Estimates for ideal, clean interfaces

* orthorhombic VB(001) grown on hexagonal VB2(10-12): ML-estimated r2SCAN+rVV10 W_sep 4.4 J/m2
* α-MoB(001) grown on cubic DyH2(111): ML-estimated r2SCAN+rVV10 W_sep 2.6 J/m2
* cubic Na2Se(111) grown on orthorhombic KO(111): ML-estimated r2SCAN+rVV10 W_sep 0.7 J/m2
* SiO2(110) (rutile type)–Pt(001) interface: ML-estimated r2SCAN+rVV10 (remark: this method failed a lab check: a work of adhesion's change between two substrates) W_sep 0.9 J/m2